Output of a DFT surrogate for materials that may not exist

Task: estimate the ML-r²SCAN result for Ti3Fe2Ge4 in C2/m.
Answer: E_f -0.39 eV per atom

Q: What does ML-r²SCAN give for Ba7Ac14Sb5Te11S21 in P1, #1?
A: The E_f is -2.03 eV per atom.